crystal	space group	case	functional	remark	result
Ag2 Ba7 S8 Se2 Sn1	P-1, No. 2	temperature: 300 K	ML-r2SCAN+rVV10	-	lattice thermal conductivity without isotope scattering 0.8 W/m·K
Cu4 Li4 Mo4 O11	Pmm2, No. 25	-	ML-r2SCAN+U and HSE06	-	total (electronic + ionic) dielectric constant 15
Ga2 Ge1 Mg1 O6	P-1, No. 2	Ge monovacancy (V_{Ge})	ML-DFT-HSE06	further charges may be stable	donor level (0/1+) above Ev 1.5 eV
Sn4 Sr1	R-3m, No. 166	(10-17) surface plane	ML-DFT-r2SCAN	-	work function 3.8 eV